A fitted model's guesses for possibly hypothetical materials (not simulated directly):

crystal, symmetry, system, method, remark, result
LaScO3/Sr0.5Pb0.5Hf0.25Ti0.75O3 heterostructure on BiAl0.75Ga0.25O3(001), -, -, an ML model of a dielectric-dependent hybrid + spin-orbit coupling, this method failed a lab check, electron barrier from LaScO3 into Sr0.5Pb0.5Hf0.25Ti0.75O3 -2.6 eV
KBr(001)/K(110) interface, -, -, ML-r2SCAN+rVV10 with HSE06 band edges, -, electron injection barrier 0.6 eV
"amorphous titanium silicon gallium oxide (Si/(Ti+Si+Ga) = 0.3, Ga/(Ti+Si+Ga) = 0.06)", -, -, ML-r²SCAN, a learned potential made the glass, zero-frequency dielectric constant 15
Ti7ScN8, Fm-3m, "N migration by the vacancy mechanism, path: the easiest", ML-r2SCAN on a learned potential's paths, -, activation energy for migration 3.7 eV
"Pm-3m SrTiO3(100) on Pm-3m SrTiO3(100), fit 3", -, -, ML-r2SCAN+rVV10 with HSE06 band edges, -, hole barrier from the film into the substrate 0.0 eV
amorphous Ge2Sc2O7 on SiGe, -, -, ML-r2SCAN with hybrid band edges, a learned potential made the glass; this method failed a lab check, CBO (Ge2Sc2O7 minus SiGe) 1.4 eV
trigonal SiTe2(01-11)/tetragonal Ba4Sb2O(001) junction, -, -, ML-r2SCAN+rVV10, this method failed a lab check, work of interfacial separation 0.6 J/m²
InP(001) with a NiSb2 overlayer, -, -, ML-r²SCAN, -, interfacial energy γ 0.8 J/m²